Rough figures, taken from calculations and perturbed at random.

For a complex of Si incorporated on the Y sublattice and Zr incorporated on the Y sublattice in cubic Y₂O₃ (Ia3̄, no. 206), the binding energy of the complex (positive if bound) for (Si_Y–Zr_Y)⁻² from Si_Y⁻¹ + Zr_Y⁻¹ at the approximate r2SCAN level of theory is 0.22 eV.
Approximate HSE06 puts the binding energy of the complex (positive if bound) for Fermi level at the valence band maximum for a complex of Cl incorporated on the Se sublattice and Mo incorporated on the W sublattice in 2H-WSe₂ at -0.04 eV.
The table lists the approximate HSE06 binding energy of the complex (positive if bound) for Fermi level at the conduction band minimum for a complex of substitutional Ge and substitutional N in diamond (C) as 1.08 eV.
With approximate r2SCAN, the binding energy of the complex (positive if bound) for (Na_Zn–v_Zn)⁻¹ from Na_Zn⁻¹ + v_Zn⁰ for a complex of Na incorporated on the Zn sublattice and a missing Zn atom in zinc-blende ZnS (F4̄3m, no. 216) (remark: Na_Zn–v_Zn can rearrange into a lower defect) is about 0.7 eV.
Turning to a complex of Hf incorporated on the Si sublattice and a missing O atom in alpha-quartz SiO₂ (P3₂21, no. 154) (remark: Hf_Si–v_O(+2) may not be converged), the approximate r2SCAN binding energy of the complex (positive if bound) for (Hf_Si–v_O)⁺² from Hf_Si⁰ + v_O⁺² amounts to 1.57 eV.
For a complex of a missing Ge atom and H in an interstitial position in rutile GeO₂ (remark: v_Ge–H_i can rearrange into a lower defect; v_Ge can rearrange into a lower defect), the approximate PBE0 binding energy of the complex (positive if bound) for (v_Ge–Hᵢ)⁻² from v_Ge⁻³ + Hᵢ⁺¹ is 2.7 eV.
With approximate r2SCAN, the binding energy of the complex (positive if bound) for (Ti_In–Zn_In)⁰ from Ti_In⁺¹ + Zn_In⁻¹ for a complex of Ti incorporated on the In sublattice and Zn incorporated on the In sublattice in c-In₂O₃ is 0.21 eV.
According to approximate HSE06, the binding energy of the complex (positive if bound) for (C_Al–Y_Al)⁺² from C_Al⁺² + Y_Al⁰ for a complex of C incorporated on the Al sublattice and Y incorporated on the Al sublattice in alpha-Al₂O₃ equals 0.48 eV.
What does approximate HSE06 give for the binding energy of the complex (positive if bound) for Fermi level at the host's own trapped hole's level of a complex of the O self-interstitial and the O self-interstitial in bixbyite In₂O₃? -1.24 eV.
For a complex of Sr incorporated on the Hf sublattice and H in an interstitial position in baddeleyite-type HfO₂, the binding energy of the complex (positive if bound) for (Sr_Hf–Hᵢ)⁻¹ from Sr_Hf⁻² + Hᵢ⁺¹ expected from approximate r2SCAN is about 0.9 eV.
At the approximate r2SCAN level, the binding energy of the complex (positive if bound) for (Te_P–Te_P)⁺² from Te_P⁺¹ + Te_P⁺¹ for Te on P's site next to Te on P's site in zinc-blende GaP (F-43m) is about -0.2 eV.
For a system consisting of a complex of Al incorporated on the In sublattice and N incorporated on the O sublattice in bixbyite In₂O₃ (Ia3̄, no. 206) (remark: the host may rearrange around Al_In–N_O(+5); Al_In–N_O(+5) may not be converged), the approximate PBE0 binding energy of the complex (positive if bound) for (Al_In–N_O)⁺⁵ from Al_In⁺¹ + N_O⁺⁴ is 0.8 eV.
If approximate HSE06 is used for a complex of Y incorporated on the Zr sublattice and a missing O atom in zircon (ZrSiO₄), the resulting binding energy of the complex (positive if bound) for Fermi level at the host's own trapped electron's level is about -0.7 eV.
